ML estimates for known or invented materials.

## Cu(001)/Sr-terminated orthorhombic perovskite-type SrZrO3(010) stack
ML-r2SCAN+rVV10 results
remark: this method failed a lab check
work of separation (WoS): 1.00 J m⁻²

## indium arsenate (C2/c)
ML-r2SCAN results
orientation-averaged linear expansion coefficient α(300 K): 9.1 ppm/K

## La0.5Bi0.5Ga0.5In0.5O3/Ag0.5K0.5TaO3 interface grown on KTaO3(001)
an ML model of a dielectric-dependent hybrid + spin-orbit coupling results
remark: this method failed a lab check
conduction band lineup (second layer measured from the first layer): -0.96 eV

## C13H21BrMgO (P-1)
ML-r2SCAN and r2SCAN+rVV10 results
static k value: 3.69

## Mg4Al6O12Te (I-43m)
ML-r2SCAN results
static k value: 6.28

## KRb2CdH5 (I4/mcm)
ML-HSE06 results
predicted energy gap: 4.02 eV

## hexagonal Zr(0001) grown on cubic CoCr2O4(110)
ML-r2SCAN+rVV10 results
remark: this method failed a lab check
work of interfacial separation: 3.61 J m⁻²

## Si3BP5 (P1)
ML-HSE06 results
high-frequency dielectric constant: 10.7

## LaHf3Zn5Ga6Au (P4/mmm)
ML-r2SCAN results
predicted energy gap: 0.00 eV

## GaGeSe (R-3m)
ML-r2SCAN+rVV10 results
bulk modulus: 38.6 GPa

## film of orthorhombic AlGaN2(100) [wurtzite (11-20)] on post-perovskite CaPtO3(110)
ML-r2SCAN+rVV10 with HSE06 band edges results
valence band lineup (film measured from the substrate): -0.32 eV

## YTiPt2 (R-3m)
ML-r2SCAN results
predicted energy gap: 0.00 eV